These calculated values have been blurred a little, so none is exact

Within approximate HSE06 hybrid DFT, a C substitutional on O adjacent to a Ga substitutional on Zr in monoclinic zirconium(IV) oxide is found to have a (+2/+1) CTL above the VBM of 3.06 eV.